| crystal | symmetry | functional | remark | result |
|---|---|---|---|---|
| Ga₀.₂₅Al₀.₇₅N/Ga₀.₈₇₅In₀.₁₂₅N heterostructure grown on ZnO(0001) | - | ML-HSE06 + spin-orbit coupling | this method failed a lab check | hole barrier from Al₀.₇₅Ga₀.₂₅N into In₀.₁₂₅Ga₀.₈₇₅N -0.43 eV |
| a-Ta₀.₇₁Mg₀.₁₇Zr₀.₀₈Hf₀.₀₄O₂.₁₈₅ | - | ML-r²SCAN with HSE06's shift | a learned potential made the glass; this method failed a lab check | predicted Tauc gap 4.76 eV |
| ordered In₀.₂₅Ga₀.₇₅N | #8 | ML-r²SCAN, quasi-harmonic to first order | - | average linear CTE at room temperature (r2SCAN) 4.0 ×10⁻⁶ K⁻¹ |
| a-Si₀.₅₉Zr₀.₄₁OxNy (N/(N+O) = 0.06) | - | ML-r²SCAN+rVV10 | a learned potential made the glass | Young's modulus 89 GPa |
| LaH₂(110) [Fm-3m] contact to CaGa₄O₇(100) [C2/c] | - | ML-r²SCAN+rVV10 with HSE06 band edges | this method failed a lab check | barrier height ΦBn 0.31 eV |
| AgMn2GaO4 | I-42m | ML-r2SCAN | - | isotopically pure average lattice thermal conductivity at room temperature (r2SCAN, BTE) 3.15 W/m·K |
| Ba3Ni on amorphous HfSiO4 | - | ML-r2SCAN | a learned potential made the glass | unrelaxed work of separation 2.36 J/m² |
| Bi1 Cl6 K1 Sr1 | #163 | ML-r²SCAN+rVV10 | - | mh* 15.3 mₑ |